Calculated results with some random noise added

We ran approximate HSE06 on C on O's site next to W on Hf's site in monoclinic HfO2 (remark: C_O–W_Hf can rearrange into a lower defect) and found that its complex binding energy for total charge +2 is 2.25 eV.